Approximate values from a learned model:

Within ML-r2SCAN+U and HSE06, LaAcO₃ (R3c) is found to have an absolute value of the hydrostatic piezoelectric charge coefficient of 13.75 pC/N.
Within ML-r2SCAN, Cd₂GaCuTe₄Se₃ (Cm) is found to have an absolute value of the hydrostatic piezoelectric charge coefficient of 4.70 pC/N.
Within ML-r2SCAN+rVV10 and r2SCAN, Cd₄SeTe₃ (Pmn2₁) is found to have an absolute value of the hydrostatic piezoelectric charge coefficient of 0.40 pC/N.
CaLaGa3Se7 (P21) was studied in ML-r2SCAN, where its absolute value of the hydrostatic piezoelectric charge coefficient equals 2.47 pC/N.
Within ML-r2SCAN, CuZnInSe₃ (Cm) is found to have an absolute value of the hydrostatic piezoelectric charge coefficient of 0.41 pC/N.
AgInGeO₄ (I4̄) was studied in ML-r2SCAN+rVV10 and r2SCAN, where its absolute value of the hydrostatic piezoelectric charge coefficient equals 0.06 pC/N.
Ca2MgSbAs (Pm) was studied in ML-r2SCAN+rVV10 and r2SCAN, where its absolute value of the hydrostatic piezoelectric charge coefficient equals 1.55 pC/N.
chalcopyrite BeGeN₂ was studied in ML-r2SCAN, where its absolute value of the hydrostatic piezoelectric charge coefficient equals 0.00 pC/N.